Provenance: each value below was estimated by a machine-learned model emulating the named method, and none was calculated or measured. Some random noise has been added.

For the sodium–titanium complex (Na_i–Ti_i) in gallium phosphide (GaP), the estimated HSE06 E_b (neutral pair from neutral constituents, > 0 is attractive) is 0.3 eV.
For the Pt–Se complex (Pt_Mg–Se_O) in MgO, the association energy for neutral pair from neutral constituents (positive means attraction) at the estimated HSE06 level of theory is 1.1 eV.
Applied to the (Bi_O + Mg_Cu) complex in Cu₂O (Pn3̄m), estimated HSE06 gives the association energy (isolated defects minus complex) for neutral defects as about 0.4 eV.
The short answer is that the estimated HSE06 binding energy E<sub>b</sub> (isolated defects minus complex) for neutral pair from neutral constituents for a defect pair of P on the As site and a Mo interstitial defect in B3 aluminum arsenide is 0.6 eV.
Q: What is the estimated HSE06 binding energy (positive if they attract) (between neutral defects) for Be on C's site next to interstitial S in C (Fd-3m)? A: 8.9 eV.
In estimated HSE06, the binding energy for neutral defects (isolated defects minus complex) associated with Br on Se's site next to Sn on Zn's site in zinc-blende ZnSe (F-43m) is 1.3 eV.
With estimated HSE06, the association energy (neutral defects, positive if bound) for a manganese substitutional on aluminum paired with a scandium interstitial defect (Mn_Al–Sc_i) in θ-aluminum(III) oxide (C2/m) is 3.6 eV.
The estimated HSE06 result for the binding energy (positive if they attract) (between neutral defects) of H substituting for P adjacent to an interstitial C atom in 3C-GaP is about 3.4 eV.
With the estimated HSE06 functional, the E$_b$ for neutral pair from neutral constituents (> 0 is attractive) for a Br substitutional on O paired with a vanadium interstitial in θ-aluminum(III) oxide (C2/m) works out to -1.1 eV.
